Estimated by a model fitted to DFT

compound  functional  remark  result
Mo3Al2C(100) [P4_132] grown on Zr3GeO8(001) [I-42m]  estimated r2SCAN+rVV10  this method failed a lab check: work of separation  ideal work of separation (W_sep) 2 J/m2
tungsten mononitride (10-10) [P-6m2] grown on lanthanum antimonide (100) [Fm-3m]  estimated r2SCAN+rVV10  -  ideal work of separation (W_sep) 1.4 J/m2
P63/mmc LiNbO2(0001) on Cmc21 Si2N2O(010)  estimated r2SCAN+rVV10  -  ideal work of separation (W_sep) 1.1 J/m2
bismuth(0001)/lanthanum scandate (100) (orthorhombic perovskite structure)  estimated r2SCAN+rVV10  this method failed a lab check: a work of adhesion's change between two substrates  separation work 0.4 J/m2
AlInP2(100) [P-4m2] [zincblende (110)] grown on aluminum fluoride (10-14) [R-3c]  estimated r2SCAN+rVV10  -  ideal work of separation (W_sep) 1.1 J/m2
LaZn(110) [Pm-3m] grown on scandium arsenide (100) [Fm-3m]  estimated r2SCAN+rVV10  -  ideal work of separation (W_sep) 1.5 J/m2
ditantalum silicide (112) [I4/mcm] grown on BaAgSb(0001) [P6_3/mmc]  estimated r2SCAN+rVV10  this method failed a lab check: work of separation  ideal work of separation (W_sep) 1.5 J/m2
niobium(110)/lanthanum aluminate (11−20) (rhombohedral perovskite structure)  estimated r2SCAN+rVV10  this method failed a lab check: a work of adhesion's change between two substrates  separation work 2 J/m2
Fd-3m Pd13Te3(100) on Pn-3m SiC2N4(100)  estimated r2SCAN+rVV10  this method failed a lab check: work of separation  ideal work of separation (W_sep) 0.9 J/m2
cobalt(0001)/gallium nitride (10−10) (wurtzite structure)  estimated r2SCAN+rVV10  this method failed its lab check  separation work 2.4 J/m2
Pm-3m SrTl(100) on Fd-3m LiZn(100)  estimated r2SCAN+rVV10  -  ideal work of separation (W_sep) 1.5 J/m2
sodium(110) [Im-3m] grown on PrMg2(100) [Fd-3m]  estimated r2SCAN+rVV10  -  ideal work of separation (W_sep) 0.9 J/m2
Co2FeAl(100) [Fm-3m] grown on molybdenum disulfide (0001) [P6_3/mmc]  estimated r2SCAN+rVV10  this method failed a lab check: work of separation  ideal work of separation (W_sep) 2 J/m2
titanium(0001) [P6_3/mmc] grown on magnesium tungstate (110) [P2/c]  estimated r2SCAN+rVV10  this method failed a lab check: work of separation  ideal work of separation (W_sep) 3 J/m2
scandium aluminate (100) [Pnma] grown on hafnium oxide (100) [Pca2_1]  estimated r2SCAN+rVV10  -  ideal work of separation (W_sep) 2.5 J/m2
gallium selenide (0001) [P-6m2] grown on barium fluoride (111) [Fm-3m]  estimated r2SCAN+rVV10  -  ideal work of separation (W_sep) 0.2 J/m2